Estimates for ideal, clean interfaces

ML-estimated r²SCAN+rVV10 run on Pm-3n Nb3Au(110) on P4/mbm KAlF4(001) (remark: this method failed a lab check: work of separation) finished: work of separation = 0.35 J/m²
ML-estimated r²SCAN+rVV10 run on Ag (111)/SrGeTeO₆ (0001) junction (remark: this method failed a lab check: work of separation) finished: work of separation = 0.4 J/m²
ML-estimated r²SCAN+rVV10 run on cubic CdS (110)/Nd₂O₂Te (103) junction finished: work of separation = 0.72 J/m²
ML-estimated r²SCAN+rVV10 run on SrMg (100)/CoGa (111) junction finished: work of separation = 2.82 J/m²
ML-estimated r²SCAN+rVV10 run on P21/m MoTe2(001) on Fd-3m LaNi2(100) finished: work of separation = 1.43 J/m²
ML-estimated r²SCAN+rVV10 run on Ti (0001)/Ga₂Se₃ (010) junction (remark: this method failed a lab check: work of separation) finished: work of separation = 2.69 J/m²
ML-estimated r²SCAN+rVV10 run on NbGe₂ (101̄1)/Mo₅Si₃ (101) junction finished: work of separation = 3.24 J/m²
ML-estimated r²SCAN+rVV10 run on bcc W (110)/Ta₄N₅ (001) junction finished: work of separation = 3.47 J/m²
ML-estimated r²SCAN+rVV10 run on I4/mmm TiGa3(101) on Cmcm Hf3AlN(001) finished: work of separation = 2.93 J/m²
ML-estimated r²SCAN+rVV10 run on Cr (110) on a FeSi-structured RhSi (110) substrate (remark: this method has passed no lab check, and failed one on pairs that react) finished: work of separation = 3.67 J/m²
ML-estimated r²SCAN+rVV10 run on Pt₃Ge₂ (001)/ZrPtGe (100) junction finished: work of separation = 3.49 J/m²
ML-estimated r²SCAN+rVV10 run on Ag (100)/Ru (0001) junction finished: work of separation = 2.92 J/m²
ML-estimated r²SCAN+rVV10 run on HfSi (110)/ZrTe (101̄0) junction finished: work of separation = 0.98 J/m²
ML-estimated r²SCAN+rVV10 run on Mo (110) on a valentinite-structured Sb₂O₃ (100) substrate (remark: this method failed a lab check: a work of adhesion's change between two substrates) finished: work of separation = 0.87 J/m²
ML-estimated r²SCAN+rVV10 run on SrSn (010)/Ni₂B (211) junction finished: work of separation = 1.82 J/m²
ML-estimated r²SCAN+rVV10 run on Mo₃Ga (100)/Mo₅Si₃ (100) junction finished: work of separation = 4.69 J/m²
ML-estimated r²SCAN+rVV10 run on MnPd (001)/TiSi₂ (010) [Fddd] junction finished: work of separation = 3.14 J/m²
ML-estimated r²SCAN+rVV10 run on Cr₂AlC (0001)/Nb₃Pt (100) junction finished: work of separation = 5 J/m²
ML-estimated r²SCAN+rVV10 run on Pm-3m LuMg(100) on R-3m B6As(10-11) (remark: this method failed a lab check: work of separation) finished: work of separation = 4.27 J/m²
ML-estimated r²SCAN+rVV10 run on P-3m1 SiTe2(01-11) on R-3 BaSnF6(10-10) (remark: this method failed a lab check: work of separation) finished: work of separation = 0.21 J/m²
ML-estimated r²SCAN+rVV10 run on LiTa₃O₈ (010)/SrCaSi (100) junction finished: work of separation = 1.58 J/m²
ML-estimated r²SCAN+rVV10 run on HfSiO₄ (100)/Mg₃Sb₂ (0001) junction finished: work of separation = 0.83 J/m²
ML-estimated r²SCAN+rVV10 run on Ni₂Ge (101)/Mg₂Si (111) junction (remark: this method failed a lab check: work of separation) finished: work of separation = 1.91 J/m²
ML-estimated r²SCAN+rVV10 run on Hf₂Si (001)/SnTe (110) junction (remark: this method failed a lab check: work of separation) finished: work of separation = 2.28 J/m²